Compound & Method & Remark & Energy of formation per atom [eV per atom] \\
\hline
Si0.62Al0.23La0.15O1.001N0.539 glass & ML-r2SCAN meta-GGA & a learned potential made the glass & -2.39 \\
amorphous Ge37Si16Te30Se17 & ML-r2SCAN+D3 & a learned potential made the glass & 0.01 \\
amorphous La65Si28Ta7 oxide & ML-r2SCAN meta-GGA & a learned potential made the glass & -3.47 \\
Si0.73Al0.16Y0.11O1.499N0.244 glass & ML-r2SCAN meta-GGA & a learned potential made the glass & -2.73 \\
Ge14As36Se22Te28 glass & ML-r2SCAN+D3 & a learned potential made the glass & 0.03 \\
amorphous Si69Sc22Al9 oxynitride with 32% N & ML-r2SCAN meta-GGA & a learned potential made the glass & -2.43 \\
Sb19Ga15S66 glass & ML-r2SCAN+D3 & a learned potential made the glass & -0.32 \\
amorphous Sb74Y26 oxide & ML-r2SCAN meta-GGA & a learned potential made the glass & -2.21 \\
Sb26Te74 glass & ML-r2SCAN+D3 & a learned potential made the glass & 0.03 \\
Si0.68Al0.25Sc0.07O0.978N0.575 glass & ML-r2SCAN meta-GGA & a learned potential made the glass & -2.24 \\
Te7S93 glass & ML-r2SCAN+D3 & a learned potential made the glass & 0.03 \\
amorphous Al37Y32Ta18Ge13 oxide & ML-r2SCAN meta-GGA & a learned potential made the glass & -3.18 \\
amorphous Al42Sr31Si17Ta10 oxynitride with 11% N & ML-r2SCAN meta-GGA & a learned potential made the glass & -2.93 \\
Al0.61Si0.39O1.233N0.308 glass & ML-r2SCAN meta-GGA & a learned potential made the glass & -2.61 \\
Sb27Ga73 glass & ML-r2SCAN+D3 & a learned potential made the glass & -0.29 \\
Si15Sb10S52As23 glass & ML-r2SCAN+D3 & a learned potential made the glass & -0.31 \\
Si42S47Se11 glass & ML-r2SCAN+D3 & a learned potential made the glass & -0.46 \\
Si0.79La0.21O1.007N0.592 glass & ML-r2SCAN meta-GGA & a learned potential made the glass & -2.34 \\
84.4SiO2–11.6Ta2O5–4Y2O3 glass (mol%) & ML-r2SCAN meta-GGA & a learned potential made the glass & -2.97 \\
55La2O3–33Ga2O3–9Al2O3–3Sc2O3 glass (mol%) & ML-r2SCAN meta-GGA & a learned potential made the glass & -3.12 \\
Ge14Se86 glass & ML-r2SCAN+D3 & a learned potential made the glass & -0.03 \\
amorphous Se63Al19Mg18 oxide & ML-r2SCAN meta-GGA & a learned potential made the glass & -2.01 \\
65.9GeO2–14.7Al2O3–16.5ZrO2–2.9Y2O3 glass (mol%) & ML-r2SCAN meta-GGA & a learned potential made the glass & -2.58 \\
amorphous Si37Mg33La30 oxide & ML-r2SCAN meta-GGA & a learned potential made the glass & -3.21 \\
Si0.56Sc0.44O0.89N0.593 glass & ML-r2SCAN meta-GGA & a learned potential made the glass & -2.44 \\
amorphous As31Si14Te40Se15 & ML-r2SCAN+D3 & a learned potential made the glass & 0.01 \\
Si32Ga33S32Se3 glass & ML-r2SCAN+D3 & a learned potential made the glass & -0.39 \\
Si0.55Ti0.45O1.769N0.154 glass & ML-r2SCAN meta-GGA & a learned potential made the glass & -2.78 \\
Ge12Ga10S58Se20 glass & ML-r2SCAN+D3 & a learned potential made the glass & -0.19 \\
Ga32La16Te32Se20 glass & ML-r2SCAN+D3 & a learned potential made the glass & -0.79 \\
As20Sb8S31Se41 glass & ML-r2SCAN+D3 & a learned potential made the glass & -0.02 \\
As36Ga6Si7S43Te8 glass & ML-r2SCAN+D3 & a learned potential made the glass & -0.20 \\